Surrogate-model predictions

TaN(11-20) [P-6m2]/fluorite-type DyH2(111)
functional: ML-r²SCAN+rVV10
work of separation (WoS): 2.54 J/m2

cubic CoSi(100)/α-V3S(110)
functional: ML-r²SCAN+rVV10
work of separation (WoS): 3.56 J/m2

cubic ZnGa2O4(100)/rhombohedral KErS2(10-14)
functional: ML-r²SCAN+rVV10
work of separation (WoS): 1.14 J/m2

hexagonal AuSn(10-10)/tetragonal Pb2ZrTiO6(110) [perovskite (100)]
functional: ML-r²SCAN+rVV10
remark: this method failed a lab check: work of separation
work of separation (WoS): 0.69 J/m2